README: all listed values are machine-learned estimates of what the stated method would give and should not be cited as calculations or measurements. Some random noise has been added.

The binding energy (drop in energy from two distant neutral defects to one neutral pair) for a single Ag atom replacing Si as a nearest neighbour of an extra Pd atom between lattice sites in Si (Fd-3m), according to surrogate HSE06, is 1.53 eV.
Modelling the Cr_i defect and one Au atom in place of a host Ge atom side by side in Ge (Fd-3m) with surrogate HSE06, one finds that the defect-pair binding energy (all species neutral, positive for attraction) is about 1.72 eV.
In the case of a single H atom replacing Ge in the first coordination shell of Mg substituting for Si in SiGe (F-43m), the pair stabilization energy (energy saved by combining two neutral defects into a neutral complex) from surrogate HSE06 is about 2.5 eV.
Method: surrogate HSE06; property: neutral-interstitial binding energy; structure: a complex of one vacancy and two Al on adjoining lattice sites in germanium with the Ni interstitial attached; value: about 2.48 eV.
The surrogate HSE06 prediction for the defect-pair binding energy of Te occupying one Si site and the Nb_Si substitutional defect on neighbouring sites in Si (remark: all defects neutral) is 1.7 eV.
According to surrogate HSE06, the binding energy for the 1NN complex of a single W atom replacing Si with the F interstitial in SiGe, ordered as zinc blende (the real alloy is random) (remark: all defects neutral) equals 1.40 eV.
The surrogate HSE06 result for the neutral-state binding energy of Li at a site normally held by Si as a nearest neighbour of substitutional Be in Si (Fd-3m) is 1.70 eV.
The value we adopt for the surrogate HSE06 interstitial trapping energy of a single Pt interstitial held at a vacancy decorated with one Bi on adjacent substitutional sites in silicon (remark: all defects neutral) is 3.5 eV.
The surrogate HSE06 incremental interstitial binding energy for the Ru interstitial trapped by a vacancy decorated with three B on adjacent substitutional sites in Ge (remark: all defects neutral) is 4.4 eV.
For the 1NN complex of Mg on the Ge sublattice with one vanadium atom in an interstitial position in germanium, the surrogate HSE06 binding energy (cost of moving the two defects far apart, all species neutral) is 1.97 eV.
The surrogate HSE06 pair binding energy (neutral charge states, negative if unbound) for a single Ge vacancy in the first coordination shell of one Co atom in an interstitial position in SiGe is 3.4 eV.
With surrogate HSE06, the pairwise binding energy for the Re_Si substitutional defect directly beside one Be atom in place of a host Si atom in SiGe (remark: all defects neutral) is 0.9 eV.
Entry for an extra Ni atom between lattice sites held at the dopant-decorated vacancy BiV in germanium: surrogate HSE06 neutral-interstitial binding energy = 2.5 eV.
Entry for an extra Co atom between lattice sites added to the vacancy-centred Sn2V cluster in germanium (remark: all defects neutral): surrogate HSE06 binding energy of the added interstitial = about 2.6 eV.
For substitutional Au on the Si site and a single Y atom replacing Si side by side in silicon, the neutral binding energy (referenced to the two isolated neutral defects, positive if pairing is favoured) at the surrogate HSE06 level of theory is 1.5 eV.
The surrogate HSE06 value of the interstitial trapping energy for a single Zr interstitial bound to the GaV cluster in silicon (remark: all defects neutral) is 2.8 eV.
Applied to Si containing a single S interstitial and the Cu_i defect as nearest neighbours (remark: all defects neutral), surrogate HSE06 gives the defect-pair binding energy as 1.1 eV.
As for the O interstitial bound to a monovacancy with four Sn substituted in its first shell in Si (remark: all defects neutral), the interstitial trapping energy with surrogate HSE06 comes out at 0.1 eV.
